Rough figures, taken from calculations and perturbed at random.

Going by approximate r²SCAN, the three-dimensional diffusion barrier (upper limit) for migration of the Mn interstitial in β-Ga2O3 (C2/m, #12, 3+ charge state, unpaired electrons: 4) should be 1.09 eV.
Note on migration of the Fe_Ga–V_Ga pair in zinc-blende GaAs (F-43m, #216, 3- charge state, unpaired electrons: 5): highest saddle-point energy for solute jumps with approximate r²SCAN is about 0.91 eV.
We report the approximate HSE E_bind (neutral pair from neutral constituents, positive = bound) for a substitutional Al impurity at the Sc site adjacent to H in an interstitial position (Al_Sc–H_i) in cubic Sc2O3 as -0.07 eV.
At the approximate r²SCAN+rVV10 with HSE06 band edges level, the conduction band offset of the film with respect to the substrate for rhombohedral BaTiF6(10-10) on an orthorhombic BiVO4(010) substrate is 0.40 eV.
Density functional theory with approximate HSE06+SOC puts the conduction band offset of the second layer with respect to the first layer for the GaSb0.875As0.125/Ga0.625Al0.375Sb heterojunction (substrate: InAs(001)) at 0.5 eV.
